| compound | symmetry | case | method | remark | result |
|---|---|---|---|---|---|
| Sn2TaO6 | P2/c, monoclinic | - | ML-DFT (r2SCAN) | - | conduction-band effective mass 1.27 m_0 |
| Mo4GaC3 | P63/mmc, hexagonal | - | ML-DFT (r2SCAN) | - | shear modulus 139 GPa |
| P-421m BaS3(100)/P-1 Te3SeO8(001) stack | - | - | ML-r2SCAN+rVV10 | this method failed a lab check | interface separation energy 0.33 J/m^2 |
| MnV2P3H3O15 | P1, triclinic | - | ML-r2SCAN+U | - | estimated E_gap 0.76 eV |
| Ti0.55Si0.4Al0.05O1.97 glass | - | - | ML-DFT (r2SCAN) | a learned potential made the glass | estimated gap with tail states 3.04 eV |
| Al0.41Si0.31Mg0.28O1.52 glass | - | - | ML-r2SCAN with HSE06's shift | a learned potential made the glass; this method failed a lab check | estimated Tauc gap energy ET 5.72 eV |
| K2CuAsS4(102) | Fddd, orthorhombic | - | an ML model of the study of adsorption in HSE06 (starting from r2SCAN's structures) | - | E_ads of CO (HSE06) -0.32 eV |
| Ag2CdSnSeS3 | Cm, monoclinic | H_i | ML-hybrid DFT (HSE06) | further charges may be stable | trap level Et − Ev (1+/0) 1.11 eV |
| K6ZnAs2Te | R-3m, rhombohedral | Zn_i | ML-hybrid DFT (HSE06) | further charges may be stable | trap level Et − Ev (1+/0) 1.16 eV |
| C12H12F2O7 | Pna21, orthorhombic | - | ML-r2SCAN+rVV10 | - | conduction-band effective mass 9.6 m_0 |
| LuAuAl(11-21) | P-62m, hexagonal | - | ML-DFT (r2SCAN) | - | WF 3.99 eV |
| Pm-3m LuPd(110) on P63/mmc CuAlO2(10-10) | - | - | ML-r2SCAN+rVV10 with HSE06 band edges | this method failed a lab check | barrier height ΦBn 1.14 eV |
| Zr3Mn5Cu6Se2S12 | P1, triclinic | - | ML-hybrid DFT (HSE06) | - | estimated E_gap 1.80 eV |
| junction between NaSbO3 and Ba0.5Pb0.5TiO3 on GdScO3(001) | - | - | an ML model of a dielectric-dependent hybrid + SOC | this method failed a lab check | band offset VBM(NaSbO3) − VBM(Ba0.5Pb0.5TiO3) -1.55 eV |
| crystalline Mo3WN4 on a-HfO2, with 4.5 O/nm² at the interface | - | - | ML-DFT (r2SCAN) | a learned potential made the glass | work per unit area to separate the interface without relaxation 3.78 J/m^2 |
| PtIr on a-SiO2 | - | - | ML-DFT (r2SCAN) | a learned potential made the glass; this method failed a lab check | effective metal work function 5.06 eV |